Formula & Symmetry & Case & Functional & Remark & Result \\
\hline
PtCu$_{3}$O$_{6}$ & R3, #146 & - & ML-HSE06 & - & estimated band gap E$_{g}$ 0.42 eV \\
K3NaHf2Se6 & C2/m & - & ML-r2SCAN & - & formation enthalpy -1.60 eV atom⁻¹ \\
orthorhombic InVO$_{4}$(011)/tetragonal Ba$_{3}$TiS$_{5}$(001) heterojunction & - & - & ML-r2SCAN+rVV10 with HSE06 band edges & - & valence band offset ΔE$_{v}$ (positive if lower in Ba$_{3}$TiS$_{5}$) -3.11 eV \\
ScAs$_{4}$Cu$_{2}$ & I4/mmm, #139 & - & ML-r2SCAN & - & estimated band gap E$_{g}$ 0.00 eV \\
Cs3LuI6 & C2 & (10-1) surface & ML-r2SCAN+rVV10 & - & γ$_{surf}$ 0.16 J/m2 \\
1L-MoS$_{2}$ in contact with graphite & - & - & ML-r2SCAN+rVV10 with HSE06 band edges & this method failed a lab check & n-type Schottky barrier height 0.37 eV \\
V$_{2}$Ti$_{3}$MgSi$_{2}$O$_{16}$ & C2/m, #12 & - & ML-HSE06, on the structure from r2SCAN & - & optical permittivity ε$_{opt}$ 4.12 \\
Al$_{5}$NiSc$_{3}$ & P$\bar{6}$2m, #189 & - & ML-r2SCAN & - & elastic shear modulus 78 GPa \\
SnAs$_{2}$O$_{7}$ & I4$_{1}$22, #98 & arsenic vacancy hopping, ion charge: 2, path: the easiest & ML-r2SCAN on a learned potential's paths & - & migration energy ΔE$_{m}$ 1.77 eV \\
amorphous Sc51Al37Se12 oxide & - & - & ML-r2SCAN & a learned potential made the glass & ΔE$_{f}$ -3.20 eV atom⁻¹ \\
Al$_{2}$PoS$_{4}$ & I4/m, #87 & - & ML-r2SCAN & - & formation enthalpy -0.91 eV atom⁻¹ \\
Ge$_{17}$Si$_{14}$As$_{26}$S$_{43}$ glass (at.%) & - & - & ML-r2SCAN+D3 & a learned potential made the glass & ΔE$_{f}$ -0.26 eV atom⁻¹ \\
hexagonal NbGe$_{2}$(10$\bar{1}$1)/tetragonal BaSrTi$_{2}$O$_{6}$(110) [perovskite (100)] & - & - & ML-r2SCAN+rVV10 & this method failed a lab check & work of separation (WoS) 1.36 J/m2 \\
MgS0.375Se0.625/Zn0.125Cd0.8125Mg0.0625Se on Zn0.375Cd0.625Se(001) & - & - & ML-HSE06+SOC & this method failed a lab check & valence band offset ΔE$_{v}$ (positive if lower in Zn$_{0.125}$Cd$_{0.8125}$Mg$_{0.0625}$Se) -0.89 eV \\
NbLa$_{3}$O$_{4}$Cl$_{6}$ & P6$_{3}$/m, #176 & - & ML-r2SCAN & - & estimated band gap E$_{g}$ 3.49 eV \\
ordered Ga$_{0.5}$Al$_{0.5}$N & Pna2$_{1}$, #33 & nitrogen-site vacancy & ML-r2SCAN with HSE06 band edges & further charges may be stable & (1+/0) defect level above the top of the valence band 3.66 eV \\